Estimated by a model fitted to DFT

| formula | case | functional | binding energy (positive if they attract) (O_C(+1) + N_i(0) → O_C–N_i(+1)) [eV] |
|---|---|---|---|
| diamond (carbon) | N_i-O_C associate | ML-predicted DFT-HSE06 | 4.14 |